Estimates, from a fitted model

# ML-estimated band-gap energy [electron volts]; ML-estimated volume per atom [Å³ per atom]; ML-estimated bulk modulus [gigapascals]
LaTePtS₆: 1.4 23.5 47.0
Sr₉Ga₃PI₂N₁₀: 2.4 19.19 71
Ce₃CoO₆: 2.1 13.90 142
CsBS₂: 3.8 29.4 13.7
Na₂Ho₂Ti₂N₂O₁₁: 3.2 11.83 92
SbF: 1.7 21.3 25.1
Ba₄InCsSe₆: 2.7 34.1 32.2
La₂CuPO₆: 2.5 12.87 116